These calculated values have been blurred a little, so none is exact.

The short answer is that the approximate HSE06 pair binding energy for Mn_Ga[0] + Liᵢ[+] ⇌ (Mn_Ga-Liᵢ)[+] (positive means attraction) for the lithium-manganese pair (Liᵢ–Mn_Ga) in alpha-GaN is 0.06 eV.
At the approximate r2SCAN level, the pair binding energy for Mg_B[-] + Vac_N[0] ⇌ (Mg_B-Vac_N)[-] (positive means attraction) for the vacancy-magnesium pair (Vac_N–Mg_B) in h-BN is 3.80 eV.
The valence band offset ΔE_v (positive if lower in the top layer) that approximate r2SCAN+rVV10 with HSE06 band edges assigns to MoSi2N4 on MoTe2 (remark: this method failed a lab check: barrier for holes) is about 1.28 eV.
Entry for a silicon vacancy defect (Vac_Si) in zincblende SiGe (chemically ordered alloy): approximate HSE06 (+/0) thermodynamic transition level below the conduction band edge = 0.61 eV.
At the approximate HSE06 level, the (2+/+) thermodynamic transition level below the conduction band edge for the titanium-silicon pair (Ti_Al–Si_Al) in α-Al₂O₃ (R3̄c) is 5.0 eV.
Q: What is the approximate r2SCAN impurity segregation energy (interface minus bulk AlN) for P in place of N at the interface of AlN on GaN(0001) (2.85×10¹⁴ per cm²)? A: -1.59 eV.
The short answer is that the approximate r2SCAN+rVV10 with HSE06 band edges valence band offset ΔE_v (positive if lower in the substrate) for the MoS₂(0001) [P6₃/mmc]/GeO₂(101̄0) [P3₁21] heterointerface is about 3.35 eV.
The approximate HSE06 result for the pair binding energy for neutral defects (positive means attraction) of the yttrium-scandium pair (Y_Zr–Sc_Zr) in monoclinic ZrO₂ (P2₁/c) (remark: the host may rearrange around Sc_Zr–Y_Zr(0)) is about 1.2 eV.
The approximate HSE06 pair binding energy for Fermi level at the conduction band minimum (positive means attraction) for the zirconium-phosphorus pair (Zr_Si–P_Si) in α-quartz SiO₂ (remark: the host may rearrange around P_Si–Zr_Si(-1)) is 1.51 eV.
Result for ZrSi₂ in contact with c-BN(001) (remark: this method failed its lab check), approximate r2SCAN with HSE06 band edges level, barrier height Φ_Bp: about 2.89 eV.
At the approximate PBE0 level, the pair binding energy for N_O[2+] + Y_Hf[-] ⇌ (N_O-Y_Hf)[+] (positive means attraction) for the yttrium-nitrogen pair (Y_Hf–N_O) in ZrHfO₄ (Pc, chemically ordered alloy) (remark: N_O–Y_Hf(+1) is lower with its parts further apart) is 0.6 eV.
As for nickel hopping between interstitial positions in Ga₂O₃ (C2/m, β-phase, +2 charge state, unpaired electrons: 2), the ΔE_m ([0 1 0] direction) with approximate HSE06 comes out at 1.16 eV.
The approximate HSE06 value of the pair binding energy for neutral defects (positive means attraction) for the phosphorus-boron pair (P_Si–B_C) in 4H-SiC (P6₃mc) is about 3.11 eV.
With the approximate r2SCAN functional, the site energy inside Si₀.₅Ge₀.₅ with respect to that inside Si for the Na interstitial at the interface between Si₀.₅Ge₀.₅ and the Si(001) substrate (incorporated dose: 1.69x10^14 at/cm2) (remark: the alloy is an ordered stand-in) works out to -0.29 eV.
Approximate r2SCAN+rVV10 with HSE06 band edges barrier height Φ_Bp for ZrN(100) [Fm3̄m]/HfO₂(111̄) [P2₁/c] (remark: this method failed a lab check: a barrier's change between two metals on one substrate): about 5.1 eV.
Density functional theory with approximate HSE06 puts the (+/-) thermodynamic transition level below the conduction band edge for an oxygen antisite on the nitrogen site (O_N) in sinoite (Si₂N₂O) at about 2.55 eV.
For N incorporated on the As sublattice at the AlAs-on-GaAs(001) interface (incorporated dose: 1.56x10^14 at/cm2), we find the approximate r2SCAN impurity segregation energy (interface minus bulk AlAs) to be about 0.04 eV.
Entry for MoSTe on WS2 (remark: this method failed a lab check: barrier for holes): approximate r2SCAN+rVV10 with HSE06 band edges valence band offset ΔE_v (positive if lower in the top layer) = about -0.29 eV.
